Learned estimates of DFT results for materials that may not exist (not first-principles results):

Pt₂₁Ni₇Zn₄ (P4₂/nmc) / ML-r2SCAN, quasi-harmonic to first order / αV/3 at 300 K (r2SCAN) 10.3 ×10⁻⁶ K⁻¹
Ni₃Co₅B (Cmcm) / ML-r2SCAN meta-GGA (remark: without LO-TO splitting) / maximum zone-center phonon frequency (no LO-TO splitting) 651 cm^-1
Cu₂AlPr₂(110) surface (P4/mbm) / ML-r2SCAN meta-GGA / workfunction 3.32 eV
Sr₆Ge (P3̄m1), V_Sr⁰ center, Sr-rich chemical potentials / ML-r2SCAN meta-GGA / formation enthalpy 0.88 eV
ScO₂Si (Cmcm) / ML-r2SCAN meta-GGA / plasma energy ħω_p 3.62 eV
IrAu2Zn6 (C2/m) / ML-r2SCAN meta-GGA / E_form -0.20 eV/atom
Sb₃Te₄F (P2/c) / ML-r2SCAN meta-GGA / electron effective mass m* 0.216 m0
SnTa₃C₂ (P6₃/mmc) / ML-r2SCAN meta-GGA / shear elastic modulus 99 GPa
Cs₂Al₂O₉As₂ (P1̄) / ML-r2SCAN meta-GGA / static dielectric constant 6.28
PtSnCo₁₆Ga₃Zn₃ (R3m) / ML-r2SCAN meta-GGA (remark: without LO-TO splitting) / maximum zone-center phonon frequency (no LO-TO splitting) 297 cm^-1
Ba0.5Sr0.5Zr0.25Hf0.75O3/CaZr0.5Ti0.5O3 on BiAlO3(001) / an ML model of a dielectric-dependent hybrid+SOC (remark: this method failed a lab check) / CBM of CaZr₀.₅Ti₀.₅O₃ relative to Ba₀.₅Sr₀.₅Zr₀.₂₅Hf₀.₇₅O₃ -0.72 eV
Sn₂GaK₅ (P2₁/m), 300 K / ML-r2SCAN+rVV10 / κL (isotopically pure) 0.45 W/(m·K)